Estimated by a model fitted to DFT

crystal; space group; case; method; remark; result
bixbyite In2O3; Ia-3; Zn at a site normally held by In immediately neighbouring the Cl_O substitutional defect; ML-predicted HSE06; -; E_B (neutral) 2.89 eV
C; Fd-3m; B migration by the interstitial mechanism, diamond-cubic, charge -2; surrogate r2SCAN; -; activation energy for migration 2.67 eV
InGaZnO4; P2/m; Ge on In's site next to a vacancy of Ga, an ordered alloy; ML-HSE06; -; complex binding energy, Ge_In(+1) + v_Ga(0) + h⁺ → Ge_In–v_Ga(+2) 0.38 eV
monoclinic ZrO2; P21/c; substitutional silicon on the oxygen sublattice paired with a zirconium vacancy; ML-predicted HSE06; -; pair binding energy at total charge +4 7.33 eV
zinc-blende InP; -; Ga at a P site paired with a Mn interstitial; surrogate HSE06; shallow levels aren't counted; +1/0 level below the conduction band minimum 0.79 eV
wurtzite GaN; P63mc; Li occupying one Ga site adjacent to the Se-on-N substitution; surrogate HSE06; -; complex binding energy with E_F at the conduction band's bottom 1.75 eV
orthorhombic Si2N2O; -; nearest-neighbor pair of a nitrogen vacancy and a S_N substitution; ML-estimated HSE06; -; binding energy for E_F pinned at the valence band's top -1.28 eV
ZnTe; F-43m; Fe_Zn substitutional defect immediately neighbouring a single N atom replacing Te; surrogate HSE06; -; Fermi-level-dependent binding energy at mid-gap 0.23 eV
TiN; -; vacancy-assisted Cr on N sites (with V_N), rock-salt; surrogate r2SCAN; -; migration energy 3.69 eV
bulk 2H-WSe2; -; 1NN complex of the Al-on-W substitution with the Ti-on-W substitution; ML-estimated HSE06; -; charge-conserving binding energy for Al_W(0) + Ti_W(0) → Al_W–Ti_W(0) 0.34 eV
GaAs; F-43m; vacancy-mediated C_As (V_As partner) carrying total charge +2, zinc-blende; ML-estimated r2SCAN; -; migration barrier 2.3 eV
SiC; -; +1 state of vacancy-mediated Zr_Si (V_Si partner), 3C; surrogate r2SCAN; -; migration barrier 5.97 eV
corundum (Al2O3); -; Sn on Al's site next to Zr on Al's site; ML-predicted HSE06; -; stabilization energy of the pair in Sn_Al(-1) + Zr_Al(+1) → Sn_Al–Zr_Al(0) 1.63 eV
zircon, ZrSiO4; -; C atom at an interstitial site beside a Ta_Zr substitution; ML-HSE06; -; charge-conserving binding energy for Ta_Zr(+1) + C_i(0) → Ta_Zr–C_i(+1) 0.66 eV
W; -; Mn on the W site paired with a W vacancy, bcc; surrogate r2SCAN; -; migration barrier 1.96 eV
Ga2O3; C2/m; mobile interstitial Fe, q = +1, β-phase; estimated r2SCAN; -; migration barrier 0.13 eV